# Neural-network predictions for materials that may not exist (not first-principles results)

* Ni2GaSn2 (space group P-3m1): ML-DFT (PBEsol) modulus of elasticity in shear 47.4 GPa
* yttrium oxyfluoride (space group P2_1/c), F and O on each other's sites, charge: 0: ML-r2SCAN meta-GGA antisite pair formation energy (nearby sites) 0.70 eV
* In2AlTb2F11 (space group R3m): ML-r2SCAN meta-GGA effective mass of holes 4.8 m_0
* Mn2MgCa3N6 (0001) surface (space group P6_3/mmc): ML-r2SCAN meta-GGA γ_surf 1.31 J/m^2
* NaSbO3–CaZr0.75Ti0.25O3 heterointerface on a (001) SrTiO3 substrate: an ML model of a dielectric-dependent hybrid with spin–orbit coupling (remark: this method failed a lab check) Ec(second layer) - Ec(first layer) 2.34 eV
* HoTc3Cu2 (space group P6/mmm): ML-r2SCAN meta-GGA modulus of elasticity in shear 50 GPa
* TiSe2/1L BiOI: ML-r²SCAN+rVV10 Wad (unrelaxed) 0.24 J/m^2
* Pm-3m VRh3(110) on Fm-3m HgF2(111), fit 2: ML-r²SCAN+rVV10 (remark: this method failed a lab check) work of separation 2.68 J/m^2
* Np3SnO9 (space group P2/m): ML-r2SCAN meta-GGA predicted energy band gap 0.12 eV
* NiSi2(111)/1L α-In2Se3 (octahedral In down): ML-r²SCAN+rVV10 Wad (unrelaxed) 0.80 J/m^2
* Ta2ScC3 (space group P-3m1), C and Sc on each other's sites, charge: 0: ML-r2SCAN meta-GGA antisite pair formation energy (nearby sites) 13.43 eV
* IrO2(110)/1L WSi2N4: ML-r²SCAN+rVV10 Wad (unrelaxed) 0.55 J/m^2